Calculated results with some random noise added

When the 0 state of diffusing Si interstitials in SnO (tetragonal) is calculated with approximate r2SCAN (remark: In r2SCAN a form with the displaced host atom further from the guest, or the host further rearranged, lies up to 0.2 eV below the lowest compact form; In r2SCAN, at the lowest form, the triplet lies only +0.07 eV from the closed shell before it relaxes, and no path was calculated in it), the long-range migration barrier (within the (0 0 1) plane) is 1.83 eV. When Al substituting for Ga with C substituting for N as its nearest neighbour in wurtzite GaN (space group P63mc) is calculated with approximate HSE06, the +3/0 level below the conduction band minimum is 3.17 eV. We ran approximate HSE06 on Ba on Hf's site next to a vacancy of O in monoclinic HfO2 (remark: the host may rearrange around Ba_Hf–v_O(+2); a lower state of Ba_Hf–v_O(+2) may be missing) and found that its +2/0 ionization level above the VBM is 1.23 eV. We ran approximate HSE06 on a vacancy on the oxygen site next to a V_Zr vacancy in Hf0.5Zr0.5O2 in hafnia's polar orthorhombic form, with Hf and Zr in alternate (001) planes (remark: v_Zr can rearrange into a lower defect) and found that its binding energy for v_O(0) + v_Zr(-4) → v_O–v_Zr(-4) is 0.14 eV.